# ML estimates for possibly hypothetical materials

(201) Ga8 Mo2 Zn3 Zr5 surface (space group Pmma); ML-r²SCAN; directionally averaged tensile surface stress: 2.13 N/m
As1 F6 O2 Ta1 (space group Pca2$_{1}$); ML-r2SCAN+rVV10 shifted to the HSE06 gap; Abbe number: 58.8